Estimates from a network trained on simulations (not first-principles results).

compound; symmetry; system; theory; remark; result
Ag₂CdSnSeS₃; Cm, #8; P dopant on a S site (P_S), in the growth environment that most promotes this defect; ML-r2SCAN+rVV10 with HSE06 band edges; further charges may be stable; energy of defect formation with the Fermi level at the gap centre 1.50 eV
tellurium trioxide; Pnma, #62; Nb dopant on a Te site (Nb_Te); an ML model of the study of a defect (r2SCAN, against HSE06's band edges); further charges may be stable; defect formation energy for a midgap Fermi level, minimized over the allowed atomic chemical potentials 2.25 eV
magnesium pyroarsenate; C2/c, #15; Mg monovacancy (V_Mg), in the growth environment that most promotes this defect; ML-r2SCAN with HSE06 band edges; further charges may be stable; energy of defect formation with the Fermi level at the gap centre 3.14 eV
Bi₂O₂(SeO₃); Aem2, #39; Sn dopant on a Bi site (Sn_Bi); an ML model of the study of a defect (r2SCAN+rVV10, against HSE06's band edges); further charges may be stable; defect formation energy for a midgap Fermi level, minimized over the allowed atomic chemical potentials 1.50 eV
silicon carbide; F4̄3m, #216; Pd dopant on a Si site (Pd_Si); an ML model of the study of a defect (r2SCAN, against HSE06's band edges); further charges may be stable; defect formation energy for a midgap Fermi level, minimized over the allowed atomic chemical potentials 5.53 eV
Ag2CdGeTe4; I-4; interstitial Zn; an ML model of the study of a defect (r2SCAN+rVV10, against HSE06's band edges); further charges may be stable; defect formation energy for a midgap Fermi level, minimized over the allowed atomic chemical potentials 1.73 eV
MgGa₃Ag₃Te₆Se; I4̄2d, #122; Ga monovacancy (V_Ga), in the growth environment that most promotes this defect; ML-r2SCAN+rVV10 with HSE06 band edges; further charges may be stable; energy of defect formation with the Fermi level at the gap centre 1.53 eV
BeZnSi₂P₄; I4̄, #82; Fe dopant on a Zn site (Fe_Zn), in the growth environment that most promotes this defect; ML-r2SCAN with HSE06 band edges; further charges may be stable; energy of defect formation with the Fermi level at the gap centre 0.83 eV
LaInGeS₄; P2₁, #4; Ho dopant on a La site (Ho_La), in the growth environment that most promotes this defect; ML-r2SCAN+rVV10 with HSE06 band edges; further charges may be stable; energy of defect formation with the Fermi level at the gap centre 0.31 eV
MgCN2; P63/mmc; Sm dopant on a Mg site, at the defect's most favorable μ limit; ML-r2SCAN with HSE06 band edges; further charges may be stable; energy of defect formation with the Fermi level at the gap centre 1.61 eV
Y₃AgGeSe₇; P6₃, #173; Mg dopant on an Y site (Mg_Y), in the growth environment that most promotes this defect; ML-r2SCAN with HSE06 band edges; further charges may be stable; energy of defect formation with the Fermi level at the gap centre 0.68 eV
Ag₂CdSiPo₂S₂; C2, #5; B dopant on a Si site (B_Si), in the growth environment that most promotes this defect; ML-r2SCAN+rVV10 with HSE06 band edges; further charges may be stable; energy of defect formation with the Fermi level at the gap centre 1.31 eV
Ga7Te10; R32; Sb on Te's site; an ML model of the study of a defect (r2SCAN+rVV10, against HSE06's band edges); further charges may be stable; defect formation energy for a midgap Fermi level, minimized over the allowed atomic chemical potentials 0.57 eV
gallium aluminum nitride (GaAlN₂); P3m1, #156; C dopant on a N site (C_N), in the growth environment that most promotes this defect; ML-r2SCAN with HSE06 band edges; further charges may be stable; energy of defect formation with the Fermi level at the gap centre 2.11 eV
GeAs₂Se₅; P1, #1; Fe at an interstitial site (Feᵢ), in the growth environment that most promotes this defect; ML-r2SCAN+rVV10 with HSE06 band edges; further charges may be stable; energy of defect formation with the Fermi level at the gap centre 1.62 eV
magnesium europium selenide (MgEu₃Se₄); P4̄3m, #215; Al dopant on a Eu site (Al_Eu), in the growth environment that most promotes this defect; ML-r2SCAN with HSE06 band edges; further charges may be stable; energy of defect formation with the Fermi level at the gap centre 1.41 eV
tin titanium oxide (Sn₇TiO₁₆); P1̄, #2; F dopant on an O site (F_O), in the growth environment that most promotes this defect; ML-r2SCAN with HSE06 band edges; further charges may be stable; energy of defect formation with the Fermi level at the gap centre -1.06 eV
HgBe7Te8; F-43m; interstitial H; an ML model of the study of a defect (r2SCAN+rVV10, against HSE06's band edges); further charges may be stable; defect formation energy for a midgap Fermi level, minimized over the allowed atomic chemical potentials 1.63 eV
beryllium zinc telluride (BeZnTe₂); P4̄m2, #115; Te monovacancy (V_Te), in the growth environment that most promotes this defect; ML-r2SCAN+rVV10 with HSE06 band edges; further charges may be stable; energy of defect formation with the Fermi level at the gap centre 2.71 eV
strontium lanthanum silver telluride (SrLaAgTe₃); P2₁/m, #11; interstitial La (Laᵢ), in the growth environment that most promotes this defect; ML-r2SCAN with HSE06 band edges; further charges may be stable; energy of defect formation with the Fermi level at the gap centre 3.26 eV
Cd₂AsCl₂; P2₁/c, #14; S dopant on a Cl site (S_Cl), in the growth environment that most promotes this defect; ML-r2SCAN+rVV10 with HSE06 band edges; further charges may be stable; energy of defect formation with the Fermi level at the gap centre 0.01 eV
BeSi₂S; R3m, #160; antisite S on the Si sublattice (S_Si), in the growth environment that most promotes this defect; ML-r2SCAN+rVV10 with HSE06 band edges; further charges may be stable; energy of defect formation with the Fermi level at the gap centre 2.22 eV
copper gallium diselenide; I4̄2d, #122; P dopant on a Se site (P_Se), in the growth environment that most promotes this defect; ML-r2SCAN with HSE06 band edges; further charges may be stable; energy of defect formation with the Fermi level at the gap centre 0.51 eV
magnesium silicon phosphide; I4̄2d, #122; Mg monovacancy (V_Mg), in the growth environment that most promotes this defect; ML-r2SCAN with HSE06 band edges; further charges may be stable; energy of defect formation with the Fermi level at the gap centre 2.34 eV